ML-r²SCAN+D3 predicts that Sb45Se55 glass (remark: a learned potential made the glass) has a formation energy per atom (ΔE_f) of -0.16 eV atom⁻¹.

ML-DFT (r2SCAN) gives 48.1MgO–28.4SiO2–12.3La2O3–11.1Al2O3 glass (mol%) (remark: a learned potential made the glass) a formation energy per atom (ΔE_f) of -3.15 eV atom⁻¹.

ML-r²SCAN+D3 gives amorphous Ge15Si24As6Se55 (remark: a learned potential made the glass) a formation energy per atom (ΔE_f) of -0.24 eV atom⁻¹.

ML-DFT (r2SCAN) predicts that 24.1Ta2O5–46.9SiO2–13.8Y2O3–15.2TiO2 glass (mol%) (remark: a learned potential made the glass) has a formation energy per atom (ΔE_f) of -3.11 eV atom⁻¹.

ML-r²SCAN+D3 predicts that amorphous Ge8Ga15S77 (remark: a learned potential made the glass) has a formation energy per atom (ΔE_f) of -0.23 eV atom⁻¹.

ML-r²SCAN+D3 gives Sb37As17Te46 glass (remark: a learned potential made the glass) a formation energy per atom (ΔE_f) of 0.04 eV atom⁻¹.

ML-DFT (r2SCAN) predicts that 49.4SiO2–38.2TiO2–12.4Sc2O3 glass (mol%) (remark: a learned potential made the glass) has a formation energy per atom (ΔE_f) of -3.09 eV atom⁻¹.

ML-r²SCAN+D3 predicts that amorphous As26Si17S57 (remark: a learned potential made the glass) has a formation energy per atom (ΔE_f) of -0.34 eV atom⁻¹.

ML-r²SCAN+D3 predicts that Sb29As44Te27 glass (remark: a learned potential made the glass) has a formation energy per atom (ΔE_f) of 0.05 eV atom⁻¹.

ML-DFT (r2SCAN) predicts that 64.9SiO2–20.3Ta2O5–14.9La2O3 glass (mol%) (remark: a learned potential made the glass) has a formation energy per atom (ΔE_f) of -3.12 eV atom⁻¹.

ML-r²SCAN+D3 predicts that amorphous Ge26Sb17Te57 (remark: a learned potential made the glass) has a formation energy per atom (ΔE_f) of 0.02 eV atom⁻¹.

ML-DFT (r2SCAN) gives amorphous Si58Al30Y12 oxynitride with 29% N (remark: a learned potential made the glass) a formation energy per atom (ΔE_f) of -2.47 eV atom⁻¹.